Surrogate-model predictions

monoclinic HfO2 (space group P21/c), extra Mn atom between lattice sites and substitutional B on the Hf site side by side by ML-estimated HSE06 (remark: shallow levels aren't counted) → (0/-1) level measured from the valence band maximum 3.98 eV